Output of a DFT surrogate for possibly hypothetical materials (not calculations).

When Cr5Ti5As8 (P4mm, #99) is calculated with ML-PBEsol, the bulk elastic modulus is 149 GPa.